## (Pm,Te)O_x-inserted amorphous SiO2/HfO2 (inserted cations: 50% Pm, 50% Te)
ML-r2SCAN results
remark: a learned potential made the glass; this method failed a lab check; the HfO2 is largely crystalline
V_t shift: -0.56 V

## Mg3Si2Se6 (P-31c)
ML-HSE06 results
estimated E_gap: 3.0 eV

## amorphous Fe67Ti19Co9Bi5
ML-r2SCAN results
remark: a learned potential made the glass; the modulus is about 15% above a fully relaxed glass's
elastic modulus: 120 GPa

## SrGaAlSe4 (P4/nbm)
ML-r2SCAN results
bulk modulus: 33 GPa